Machine-learning estimates, not calculations

θ-Al2O3 in C2/m, complex of substitutional Na on the Al sublattice and a Co interstitial; ML-estimated HSE06 (remark: shallow levels aren't counted); ε(+2/+1) − E_V: 0.18 eV
4H-SiC in P63mc, nearest-neighbor pair of Ta at a C site and In replacing a Si atom; ML-predicted HSE06; complex binding energy for total charge -1: 0.38 eV
monoclinic ZrO2, Ge on Zr's site next to Ni on Zr's site; ML-estimated HSE06 (remark: shallow levels aren't counted); thermodynamic charge transition level (-1/-2) from the valence band: 1.7 eV
monoclinic HfO2 in P21/c, complex of an O atom occupying a Hf site and a V_Hf vacancy; estimated HSE06 (remark: shallow levels aren't counted); energy of the -6/-8 transition above the valence band top: 4.92 eV